Estimates, from a fitted model

Columns: ML-estimated melting point [kelvin]; ML-estimated average volume per atom [Å³ per atom]
LuBr3 (lutetium bromide), 1227 33.2
intermetallic SmTc2, 1759 18.82
Sb2IrPt2Rh2, 1488 16.30
Ag8TiO6 (silver titanium oxide), 1140 14.71
intermetallic Cd0.8Mg0.2, 616 21.5
In2FeTe4, 1029 32.1
WS3 (tungsten sulfide), 999 21.4
intermetallic NaGa2, 746 20.8